Estimated by a model fitted to DFT

Task: estimate the surrogate HSE06 result for Ti in place of one Ga atom beside Fe on the Ga site in β-Ga2O3 (remark: shallow levels aren't counted).
Answer: transition level above valence band (+1/0) 3.28 eV

Q: What does surrogate HSE06 give for B on Hf's site next to interstitial O in monoclinic HfO2 (space group P21/c) (remark: shallow levels aren't counted)?
A: The transition level below conduction band (0/-1) is 4.03 eV.

Q: What does ML-estimated HSE06 give for La substituting for C as a nearest neighbour of an interstitial Co atom in diamond (C)?
A: The binding energy of the -1 complex is 1.41 eV.

Task: estimate the ML-estimated HSE06 result for the nearest-neighbour configuration of substitutional Y on the Zr site and a single As atom replacing O in monoclinic ZrO2.
Answer: binding energy with the Fermi level at the host's own trapped hole's level 1.24 eV

Task: estimate the ML-predicted r2SCAN result for the Co interstitial with charge 0 in SnO (space group P4/nmm) (tetragonal).
Answer: energy barrier for diffusion (excluding formation) 0.59 eV

Q: What does estimated HSE06 give for a nearest-neighbor pair of Te replacing a N atom and P substituting for Si in β-Si3N4 (space group P63/m) (remark: shallow levels aren't counted)?
A: The E(0/-1) − E_VBM is 4.3 eV.

Q: What does ML-estimated r2SCAN give for As migration by the vacancy mechanism in Ru (space group P63/mmc) (hcp, on Ru's site, paired with a vacancy of Ru)?
A: The activation energy for migration is 1.94 eV.

Task: estimate the surrogate r2SCAN result for vacancy-assisted As on O sites (with V_O) with charge +1 in zircon, ZrSiO4.
Answer: hopping barrier for long-range diffusion 2.75 eV

Task: estimate the ML-estimated HSE06 result for the Nb_Cd–V_Cd complex [+1] in CdTe (zinc-blende).
Answer: activation energy for migration 1.59 eV

Q: What does ML-estimated HSE06 give for the 1NN complex of a single Sb atom replacing Ge with the C_i defect in germanium?
A: The binding energy associated with Sb_Ge(+1) + C_i(-1) + e⁻ → Sb_Ge–C_i(-1) is 0.55 eV.

Task: estimate the ML-r2SCAN result for Hf_Si with a neighbouring V_Si, q = +1 in SiC (space group F-43m) (3C).
Answer: kinetic barrier to long-range diffusion 5.35 eV

Q: What does ML-estimated HSE06 give for the H_i-Na_i complex in cubic BAs (space group F-43m) (remark: shallow levels aren't counted)?
A: The +2/+1 level below the conduction band minimum is 1.77 eV.

Task: estimate the ML-predicted r2SCAN result for Si substituting C and migrating via a C vacancy in rock-salt TaC.
Answer: migration energy 4.21 eV

Task: estimate the ML-predicted HSE06 result for the N_O-P_Ti complex in rutile TiO2 (space group P42/mnm).
Answer: binding energy (positive if they attract) (N_O(+3) + P_Ti(+1) → N_O–P_Ti(+4)) 0.96 eV

Q: What does ML-predicted HSE06 give for interstitial Fe beside P substituting for Si in c-Si?
A: The pair binding energy at total charge 0 is 0.01 eV.

Q: What does ML-estimated HSE06 give for a complex of molybdenum at a germanium site and a chromium interstitial in rutile GeO2?
A: The pair binding energy (Mo_Ge(+1) + Cr_i(+2) → Mo_Ge–Cr_i(+3)) is -0.43 eV.

Task: estimate the ML-estimated HSE06 result for a nearest-neighbor pair of interstitial F and As on the Si site in hafnon (HfSiO4).
Answer: equilibrium binding energy at the conduction band's bottom -0.71 eV

Q: What does estimated HSE06 give for Be on the Zr sublattice next to substitutional Al on the Zr site in HfZrO4 (space group Pc) (an ordered alloy) (remark: shallow levels aren't counted)?
A: The -1/-3 level relative to the VBM is 1.81 eV.

Task: estimate the estimated HSE06 result for the Al_Ga-Ba_In complex in InGaZnO4 (space group P2/m) (an ordered alloy).
Answer: association energy for Al_Ga(0) + Ba_In(0) → Al_Ga–Ba_In(0) 0.11 eV

Q: What does ML-predicted HSE06 give for Hf on Ce's site next to interstitial Co in fluorite CeO2 (remark: shallow levels aren't counted)?
A: The position of the +3/+2 level above the VBM is 1.56 eV.

Q: What does surrogate HSE06 give for one Ga atom in place of a host B atom adjacent to Hf occupying one B site in BN (space group F-43m) (remark: shallow levels aren't counted)?
A: The (0/-1) level measured from the valence band maximum is 5.09 eV.

Task: estimate the ML-HSE06 result for I(F) diffusing via V(F) in the +1 charge state in YF3 (orthorhombic).
Answer: rate-limiting migration barrier 1.55 eV

Task: estimate the surrogate HSE06 result for Sc on In's site next to a vacancy of In in zinc-blende InP (space group F-43m).
Answer: binding energy for E_F pinned at the valence band's top 0.09 eV

Task: estimate the ML-predicted HSE06 result for the Ag_Si-Ga_Si complex in α-quartz SiO2.
Answer: binding energy at E_F = mid-gap -0.77 eV